## In0.1875Al0.6875Ga0.125As/In0.125Ga0.875As0.625P0.375 on Ge(001)
ML-HSE06 + spin-orbit coupling results
remark: this method failed a lab check
conduction band lineup (In0.125Ga0.875As0.625P0.375 measured from In0.1875Al0.6875Ga0.125As): -0.20 eV

## junction between Cd0.375Mg0.625S0.1875Te0.8125 and Al0.1875In0.8125Sb, strained to CdS0.1875Te0.8125 (110)
ML-HSE06 + spin-orbit coupling results
remark: this method failed a lab check
conduction band lineup (In0.8125Al0.1875Sb measured from Cd0.375Mg0.625S0.1875Te0.8125): -0.34 eV